ML-r2SCAN gives a TcNb/a-ZrO2 stack (remark: a learned potential made the glass) a work of adhesion Wad for rigid separation of 3.13 J m⁻².